Approximate values: calculated results with some random noise added.

Using approximate r²SCAN (VASP, relaxed, k points: 4, spin orbit: False), we find that the ΔΦBn for an amorphous Ni0.50(Si,Ge)0.50 contact to Si0.5Ge0.5 with Sn replacing Ge at film site 1 (neighbors: 4 Ni + 2 Si, sample 2) is about -0.13 eV.
Within the approximate HSE06 with spin–orbit coupling approximation, the energy of segregation from the bulk for As for Si in plane 1 (site 3, with 1 Y and 4 Si as neighbours) at a contact of amorphous Y0.33Si0.67 on Si, sample 3 takes the value -0.75 eV.
Next is Ta alloyed with Na (T = 500 K), where approximate r2SCAN meta-GGA puts the grain boundary segregation free energy at -0.85 eV.
Approximate HSE06 hybrid DFT predicts the pairing energy (neutral defects, positive means attraction) for Be on Ga's site next to Zn on Ga's site in β-Ga2O3 (C2/m) to be 0.49 eV.
For Ca on Al's site next to Ca on Al's site in wurtzite AlN (P63mc), approximate HSE06 hybrid DFT gives the (+/0) thermodynamic transition level above the valence band edge as about 0.20 eV.
The approximate HSE06 with spin–orbit coupling conduction band lineup (Zn0.5625Mg0.4375S0.4375Te0.5625 measured from Hg0.1875Mg0.8125S0.3125Se0.6875) for the Hg0.1875Mg0.8125S0.3125Se0.6875/Zn0.5625Mg0.4375S0.4375Te0.5625 heterojunction (substrate: Zn0.125Mg0.875Se(001)) is about 0.5 eV.
Density functional theory with approximate r²SCAN+rVV10 puts the ideal work of separation (unrelaxed) for monolayer ZrSe3 on TaN(110) (remark: the sheet didn't stay whole) at 4.3 J/m².
According to approximate r2SCAN meta-GGA, the E(impurity at interface) − E(impurity in bulk Ge) for the GaAs/Ge(110) interface containing Na interstitials (2D concentration of 1.46×10¹⁴ atoms per cm²) equals about -0.12 eV.
With exchange and correlation described by approximate r²SCAN (VASP, on a learned potential's structure, cutoff ev: 450, mesh ang: 32), the segregation energy per defect for a Σ = 17 (223) CSL boundary in copper whose large-volume site is occupied by a substitutional sulfur impurity is about -0.07 eV.
